Approximate values: calculated results with some random noise added.

The approximate HSE06 hybrid DFT metastable (1-/0) charge transition level below the CBM for a Si vacancy defect complexed with F on the O site in hafnon (HfSiO4) (remark: the host may rearrange around F_O–v_Si(0); F_O–v_Si can rearrange into a lower defect) is 3.77 eV.
Approximate HSE06 hybrid DFT migration barrier in all three dimensions for Sb migration by the interstitial mechanism in ZnTe (F-43m, zinc-blende, charge -1) (remark: The final single points moved r2SCAN's barrier by +0.14 eV, so it depends on the k-points, or on which electronic state a run finds): 0.9 eV.
What does approximate r2SCAN meta-GGA give for the relative energy of the most stable configuration found at 4.3 Å separation (q = +4, closest pair set to zero) of Mo on the In site complexed with F on the O site in bixbyite In2O3? about -0.2 eV.
Applied to La on Ca's site next to Na on Ca's site in CaF2 (Fm-3m) (remark: the host may rearrange around La_Ca–Na_Ca(-2); the host may rearrange around La_Ca(-2); some electrons of La_Ca(-2) may be the host's own; a lower state of La_Ca(-2) may be missing), approximate HSE06 hybrid DFT gives the pairing energy (EF at the CBM, energy cost of separating the pair) as about 0.43 eV.
The entry for P for Si in the film (site 3, with 7 Ti and 2 Si as neighbours) at a contact of amorphous Ti0.50(Si,Ge)0.50 on Si0.5Ge0.5, sample 2 records the approximate HSE06+SOC segregation energy E_seg from the bulk as about -1.2 eV.
The approximate HSE06 hybrid DFT number for the pairing energy (neutral defects, energy cost of separating the pair) of Ti on the Al site complexed with S on the N site in AlN is 2.26 eV.
The approximate r2SCAN (VASP, relaxed) functional places the change in electron Schottky barrier height for Ga for Si in plane 4 (site 1, with 4 Si as neighbours) at a contact of amorphous Ti0.50Si0.50 on Si, sample 6 at about 0.6 eV.
Turning to Y on the Ti site complexed with F on the O site in anatase TiO2, the approximate HSE06 hybrid DFT pairing energy (neutral defects, energy cost of separating the pair) amounts to 2.9 eV.
Within approximate HSE06 hybrid DFT, the pairing energy (neutral defects, energy cost of separating the pair) for Sn on the In site complexed with F on the O site in ZnGaInO4 (#10, ordered alloy phase) comes to -0.4 eV.
The approximate r2SCAN meta-GGA data give the interface segregation energy with respect to a bulk-like site in AlN for the AlN/GaN(0001) heterojunction with an interfacial As_N defect (incorporated dose: 2.85x10^14 at/cm2) as -1.56 eV.
If approximate r2SCAN+rVV10 with HSE06 band edges is used for the trigonal SnSe2(0001)/zircon-type ZrSiO4(100) heterojunction, the resulting VBO (SnSe2 − ZrSiO4) is 2.33 eV.
